Crystal	Functional	Remark	Conduction band offset (second layer relative to the first layer) [eV]
junction between gallium phosphide and Al0.0625Ga0.9375P on GaAs(001)	ML-HSE06 + SOC	this method failed a lab check	-0.01
junction between ZnSe0.3125Te0.6875 and In0.5625Al0.3125Ga0.125P on In0.5Al0.5P(001)	ML-HSE06 + SOC	this method failed a lab check	-0.21
junction between gallium antimonide and MgS0.25Te0.75 on InP(001)	ML-HSE06 + SOC	this method failed a lab check	0.27
junction between germanium and Si0.15625Ge0.84375 on GaAs(001)	ML-HSE06 + SOC	this method failed a lab check	0.03
junction between Si0.4375Ge0.5625 and GaAs0.8125Sb0.1875 on Si0.5Ge0.5(001)	ML-HSE06 + SOC	this method failed a lab check	0.11
In0.5Al0.125Ga0.375Sb/Hg0.375Mg0.625S0.0625Te0.9375 on InSb(110)	ML-HSE06 + SOC	this method failed a lab check	0.40
junction between magnesium selenide and GaAs0.5625Sb0.4375 on In0.25Al0.75As(001)	ML-HSE06 + SOC	this method failed a lab check	-0.38
junction between In0.6875Al0.3125As0.6875Sb0.3125 and GaAs0.4375P0.5625 on GaSb(001)	ML-HSE06 + SOC	this method failed a lab check	-0.10
GaAs0.75Sb0.25/InAs0.3125P0.6875 on GaAs(001)	ML-HSE06 + SOC	this method failed a lab check	-0.30
junction between aluminum arsenide and Al0.0625Ga0.9375As on Ge(110)	ML-HSE06 + SOC	this method failed a lab check	-0.04
junction between In0.4375Ga0.5625As and In0.3125Al0.25Ga0.4375As0.25P0.75 on InP(001)	ML-HSE06 + SOC	this method failed a lab check	0.64
junction between In0.5Ga0.5As and In0.1875Al0.8125As on InP(001)	ML-HSE06 + SOC	this method failed a lab check	0.75
MgS0.3125Te0.6875/In0.6875Al0.3125As0.75Sb0.25 on MgS0.25Te0.75(001)	ML-HSE06 + SOC	this method failed a lab check	-1.20
junction between In0.4375Ga0.5625As and AlAs0.25Sb0.75 on GaSb(001)	ML-HSE06 + SOC	this method failed a lab check	1.14
junction between AlP0.375Sb0.625 and In0.625Al0.3125Ga0.0625As0.8125Sb0.1875 on InP(001)	ML-HSE06 + SOC	this method failed a lab check	-0.46
In0.25Ga0.75As0.5625Sb0.4375/AlSb on InP(001)	ML-HSE06 + SOC	this method failed a lab check	0.52